Surrogate-model predictions

tetragonal TiGa3(001)/A15 Nb3Au(100) stack; ML-r2SCAN+rVV10; work of separation (WoS): 3.8 J m⁻²
Pm-3n V3Si(100) on Pnma NiSi(001); ML-r2SCAN+rVV10; work of separation (WoS): 3.6 J m⁻²
rhombohedral PdCoO2(0001)/NaCl-type NdTe(100) stack; ML-r2SCAN+rVV10; work of separation (WoS): 3.7 J m⁻²
cubic Ta3Al2C(100)/pyrochlore Gd2Ti2O7(100) stack; ML-r2SCAN+rVV10 (remark: this method failed a lab check: work of separation); work of separation (WoS): 2.2 J m⁻²
Fe(110)/BaF2(111) stack; ML-r2SCAN+rVV10 (remark: this method failed a lab check: a work of adhesion's change between two substrates); interfacial cleavage energy: 0.7 J m⁻²
tetragonal MoSi2(001)/hexagonal Mo2GaC(10-12) stack; ML-r2SCAN+rVV10; work of separation (WoS): 3.1 J m⁻²
cubic TiPtGe(100)/cubic BaSnO3(100) stack; ML-r2SCAN+rVV10; work of separation (WoS): 2.2 J m⁻²
cubic InSb(110)/cotunnite-type BaH2(011) stack; ML-r2SCAN+rVV10; work of separation (WoS): 0.9 J m⁻²